Machine-learning estimates for materials that may not exist (not calculations):

With ML-r²SCAN, we obtain for La-doped hcp-Co at 850 K an intergranular segregation free energy of -1.79 eV.